Estimates, from a fitted model

Columns: ML-estimated elastic constant C11 [GPa]; ML-estimated Debye temperature Θ_D [K]
Na0.1Li0.9NbO3 is 200 532
Co2Au is 241 291
InN0.98O0.02 is 218 387
RbCaAl2F9 is 125 450
F2 is 6.3 157
YbPSe4 is 66 175
Al0.9Pt3.1 is 343 282
AgH is 83 233
NiIF is 91 197
dibromine pentoxide is 34.8 222
TiWNi is 324 379
LiBi2Br7 is 28.1 124
Mn0.98Cu0.01Ca0.0098Ni0.0002TiO3 is 320 565
rubidium magnesium hydride is 63 416
TaAu2 (I4/mmm) is 279 239
rubidium calcium chloride is 52 230
In2Nb2SnS10 is 67 255
Nb2CuPb3O9 is 166 308
Ni0.81Pd0.19 is 245 401
Cu15Si26 is 168 453
Cs3LiBi2Cl10 is 27.9 155
CsSr3SbCl3F9 is 55 236
Nb0.79Mo0.21B2 is 598 838
CaS0.4Te0.6 is 88 292
cubic La0.8S0.2 (Fm-3m, No. 225) is 71 191
BaNb2Pb3O9 is 123 277
cubic Zr2Er2O7 (Fd-3m, No. 227) is 315 513
Lu2MgWO6 is 298 415
Rb2IrBr5.64Cl0.36 is 20.1 117
Ca3ScO4F is 190 556
KBaF3 is 77 281
Rb2LiBiBr6 is 29.7 140